amorphous Ta45B36Nb19 by ML-r2SCAN meta-GGA (remark: a learned potential made the glass; the modulus is about 15% above a fully relaxed glass's) => Young's modulus 236 GPa
glassy (ZrO2)0.67(SrO)0.33 by ML-r2SCAN+rVV10 (remark: a learned potential made the glass) => Young's modulus 99 GPa
glassy Si72N28 (at.%, mass density 2.551 g cm⁻³) by ML-r2SCAN+rVV10 (remark: a learned potential made the glass) => Young's modulus 152 GPa
amorphous Si50Al44B6 oxide by ML-r2SCAN+rVV10 (remark: a learned potential made the glass) => Young's modulus 83 GPa
amorphous Ta53Mn26Co21 oxide by ML-r2SCAN+rVV10 (remark: a learned potential made the glass) => Young's modulus 82 GPa
glassy (SiO2)0.706(La2O3)0.141(HfO2)0.118(K2O)0.035 by ML-r2SCAN+rVV10 (remark: a learned potential made the glass) => Young's modulus 69 GPa
amorphous In49Cu34Ga17 oxide by ML-r2SCAN+rVV10 (remark: a learned potential made the glass) => Young's modulus 100 GPa
glassy Co8Si61C7N24 (mass density 2.808 g cm⁻³) by ML-r2SCAN+rVV10 (remark: a learned potential made the glass) => Young's modulus 195 GPa
glassy (Ta2O5)0.48(Nb2O5)0.31(P2O5)0.21 by ML-r2SCAN+rVV10 (remark: a learned potential made the glass) => Young's modulus 72 GPa
glassy (HfO2)0.802(La2O3)0.096(Al2O3)0.054(Ta2O5)0.048 by ML-r2SCAN+rVV10 (remark: a learned potential made the glass) => Young's modulus 129 GPa
glassy Si36C11N33H20 (at.%, mass density 2.342 g cm⁻³) by ML-r2SCAN+rVV10 (remark: a learned potential made the glass) => Young's modulus 153 GPa
amorphous Al87Ta13 oxynitride with 31% N by ML-r2SCAN+rVV10 (remark: a learned potential made the glass) => Young's modulus 176 GPa
glassy (Al2O3)0.255(La2O3)0.204(TeO2)0.292(ZrO2)0.248 by ML-r2SCAN+rVV10 (remark: a learned potential made the glass) => Young's modulus 85 GPa
melt-quenched amorphous Al78Ta22 by ML-r2SCAN meta-GGA (remark: a learned potential made the glass; the modulus is about 15% above a fully relaxed glass's) => Young's modulus 130 GPa
amorphous Ta47Na33N20 oxide by ML-r2SCAN+rVV10 (remark: a learned potential made the glass) => Young's modulus 62 GPa
glassy (SiO2)0.681(ZnO)0.255(La2O3)0.064 by ML-r2SCAN+rVV10 (remark: a learned potential made the glass) => Young's modulus 69 GPa
glassy Si22S78 by ML-r2SCAN+rVV10 (remark: a learned potential made the glass) => Young's modulus 11 GPa
amorphous Si53Y34Al13 oxide by ML-r2SCAN+rVV10 (remark: a learned potential made the glass) => Young's modulus 90 GPa
glassy Ge18As18Te32Se32 by ML-r2SCAN+rVV10 (remark: a learned potential made the glass) => Young's modulus 18 GPa
glassy Zr50Si33As12Se5 by ML-r2SCAN+rVV10 (remark: a learned potential made the glass) => Young's modulus 126 GPa
amorphous In48As47Ge5 oxide by ML-r2SCAN+rVV10 (remark: a learned potential made the glass) => Young's modulus 79 GPa
amorphous Sn48Zr34As18 oxide by ML-r2SCAN+rVV10 (remark: a learned potential made the glass) => Young's modulus 114 GPa
glassy Si0.9B0.1O1.016N0.623 by ML-r2SCAN+rVV10 (remark: a learned potential made the glass) => Young's modulus 123 GPa
amorphous C68H28Si4 at 2.087 g/cm³ by ML-r2SCAN+rVV10 (remark: a learned potential made the glass) => Young's modulus 179 GPa
amorphous Ba14Te81Se5 by ML-r2SCAN+rVV10 (remark: a learned potential made the glass) => Young's modulus 21 GPa
amorphous Hf74Ti18C8 oxide by ML-r2SCAN+rVV10 (remark: a learned potential made the glass) => Young's modulus 139 GPa
glassy (GeO2)0.586(SiO2)0.366(Ta2O5)0.047 by ML-r2SCAN+rVV10 (remark: a learned potential made the glass) => Young's modulus 54 GPa
glassy (SnO2)0.611(ZnO)0.189(HfO2)0.147(Al2O3)0.053 by ML-r2SCAN+rVV10 (remark: a learned potential made the glass) => Young's modulus 130 GPa
glassy La23Ti23Si54 by ML-r2SCAN meta-GGA (remark: a learned potential made the glass; the modulus is about 15% above a fully relaxed glass's) => Young's modulus 94 GPa
glassy Mo88H12 (mass density 1.964 g cm⁻³) by ML-r2SCAN+rVV10 (remark: a learned potential made the glass) => Young's modulus 166 GPa
amorphous Ge55Au45 oxynitride with 92% N by ML-r2SCAN+rVV10 (remark: a learned potential made the glass) => Young's modulus 79 GPa
amorphous Ge54Si31Mo15 oxide by ML-r2SCAN+rVV10 (remark: a learned potential made the glass) => Young's modulus 48 GPa